Estimated by a model fitted to DFT

crystal & functional & remark & interface separation energy [J/m2] \\
\hline
Mo(110)/hexagonal Co(0001) junction & estimated r²SCAN+rVV10 & - & 5.14 \\
LaH$_{2}$(111)/WC(10-10) junction & estimated r²SCAN+rVV10 & - & 3.25 \\
Pm-3m Pd3Sn(111) on R-3 CaSnO3(0001) & estimated r²SCAN+rVV10 & this method failed a lab check: work of separation & 0.75 \\
P63/mmc Re(10-10) on Pbca PdS2(001) & estimated r²SCAN+rVV10 & this method failed a lab check: work of separation & 2.41 \\